(21-31)-oriented Ho3ScO6 surface (R-3, #148) by ML-r²SCAN+rVV10 => surface energy per unit area 1.66 J/m²
(102)-oriented GdCuO surface (Pmmm, #47) by ML-DFT-r2SCAN => surface energy per unit area 0.91 J/m²
NiMnCr2O6 (R3), (10-17) surface by ML-r²SCAN+U => surface energy per unit area 1.70 J/m²
(20-21)-oriented Pt4CuInBi3 surface (P-6m2, #187) by ML-DFT-r2SCAN => surface energy per unit area 0.78 J/m²
PbSn7Zr8O32 (I-42m), (001) surface by ML-DFT-r2SCAN => surface energy per unit area 1.33 J/m²
(131)-oriented Na7Ca2In surface (Cmcm, #63) by ML-DFT-r2SCAN => surface energy per unit area 0.32 J/m²
(100)-oriented MgAl2Ga7C surface (P2/c, #13) by ML-r²SCAN+rVV10 => surface energy per unit area 0.84 J/m²
SrCaTeO (Cmcm), (110) surface by ML-r²SCAN+rVV10 => surface energy per unit area 0.72 J/m²